Surrogate-model predictions

Task: estimate the ML-estimated HSE06 result for Ta in place of one Zr atom next to a Fe_i interstitial in Hf0.5Zr0.5O2 in hafnia's polar orthorhombic form, with Hf and Zr in alternate (001) planes (remark: shallow levels aren't counted).
Answer: E(+4/+3) − E_VBM 1.63 eV

Q: What does ML-HSE06 give for Fe on the Sn site next to a La_Sn substitution in rutile SnO2 (space group P42/mnm)?
A: The binding energy (positive if they attract) (Fe_Sn(+1) + La_Sn(-1) → Fe_Sn–La_Sn(0)) is 0.88 eV.

Task: estimate the estimated HSE06 result for Si substituting for B paired with an extra, interstitial Cu atom in bulk hexagonal BN (remark: shallow levels aren't counted).
Answer: -1/-2 thermodynamic level (from VBM) 5.37 eV

Q: What does surrogate HSE06 give for P occupying one Te site with interstitial Li as its nearest neighbour in zinc-blende CdTe (space group F-43m)?
A: The binding energy at E_F = the conduction band's bottom is 0.49 eV.

Task: estimate the ML-estimated HSE06 result for Ge occupying one Sn site and Zr at a site normally held by Sn on neighbouring sites in litharge-type SnO.
Answer: neutral-state association energy 0.03 eV

Task: estimate the estimated HSE06 result for the 1NN complex of I substituting for N with one Co atom in an interstitial position in Si2N2O (space group Cmc21).
Answer: association energy for I_N(+2) + Co_i(+1) → I_N–Co_i(+3) -1.34 eV

Q: What does surrogate HSE06 give for the Br_N-C_i pair in 2H-AlN?
A: The charge-neutral pair binding energy is 4.3 eV.

Q: What does ML-HSE06 give for Al occupying one Ge site immediately neighbouring one Ag atom in place of a host Ge atom in rutile GeO2?
A: The binding energy when E_F lies at the valence band's top is 0.66 eV.

Task: estimate the ML-HSE06 result for a complex of P on the Hf site and P on the Hf site in monoclinic HfO2 (remark: shallow levels aren't counted).
Answer: charge transition level (-2/-4) below the conduction band minimum 0.52 eV

Q: What does ML-estimated HSE06 give for the W_Zr-F_i complex in monoclinic ZrO2?
A: The energy lowering upon pairing, W_Zr(+2) + F_i(-1) → W_Zr–F_i(+1) is 0.63 eV.

Q: What does ML-HSE06 give for an interstitial Co atom adjacent to Li at an interstitial site in zinc-blende GaAs (remark: shallow levels aren't counted)?
A: The +2/0 ionization level above the VBM is 1.26 eV.

Task: estimate the surrogate HSE06 result for a nearest-neighbor pair of an extra, interstitial Be atom and Cl replacing a Te atom in ZnTe (space group F-43m).
Answer: binding energy when E_F lies at the conduction band's bottom 0.73 eV